Calculated results with some random noise added

ferroelectric orthorhombic hafnia, carbon–yttrium complex (C_{O}–Y_{Hf}) by approximate HSE -> trap level Et − Ev (-/0) 3.18 eV